## monoclinic In<sub>2</sub>MgO<sub>4</sub>Si (Cm, no. 8)
ML-r2SCAN meta-GGA results
formation energy from the elements: -2.2 eV/atom

## triclinic O<sub>11</sub>SnUW<sub>4</sub> (P1, no. 1)
ML-r2SCAN+U results
effective mass (holes): 5 m_e

## amorphous Si0.9La0.1O1.95 on GaN
ML-r2SCAN with hybrid band edges results
remark: a learned potential made the glass; this method failed a lab check
CBM of the insulator relative to the semiconductor: 3.9 eV

## monoclinic BeBr<sub>3</sub>Cs (C2/m, no. 12)
ML-HSE06 hybrid DFT results
estimated energy gap: 6.1 eV

## orthorhombic Cr<sub>4</sub>MnRuWZr (Amm2, no. 38)
ML-r2SCAN meta-GGA results
formation energy from the elements: 0.1 eV/atom

## tetragonal CaCu<sub>2</sub>Ge<sub>2</sub> (I4/mmm, no. 139), (103) surface
ML-RPBE results
ΔE_H (RPBE): 0.0 eV

## tetragonal O<sub>6</sub>OsRa<sub>3</sub> (I4/m, no. 87)
ML-r2SCAN meta-GGA results
bulk modulus B: 91 GPa

## trigonal AgAu<sub>4</sub>IrPdTe<sub>2</sub> (P3m1, no. 156)
ML-DFT (PBEsol) results
ρ(300 K): 24 micro-ohm cm

## rhombohedral Cu<sub>3</sub>O<sub>6</sub>Ru (R-3, no. 148)
ML-r2SCAN meta-GGA results
formation energy from the elements: -0.8 eV/atom

## Mn dissolved in Co at 700 K
ML-r2SCAN meta-GGA results
ΔG<sub>seg</sub> at grain boundaries: -0.2 eV

## a-Al<sub>0.58</sub>Zr<sub>0.25</sub>Si<sub>0.17</sub>O<sub>x</sub>
ML-r2SCAN with HSE06's shift results
remark: a learned potential made the glass; this method failed a lab check
estimated Tauc gap energy E<sub>T</sub>: 5.6 eV

## Cd14GeTe16 (P-42m), (001) surface
ML-r2SCAN+rVV10 results
γ<sub>surf</sub>: 0.4 J/m^2